Rough figures, taken from calculations and perturbed at random

approximate HSE06 run on HfO2 (Pca21), single H interstitial paired with the Mg_Hf substitutional defect at nearest-neighbour distance (remark: the host may rearrange around Mg_Hf–H_i(+1)) finished: +1/-1 ionization level above the VBM = 1.1 eV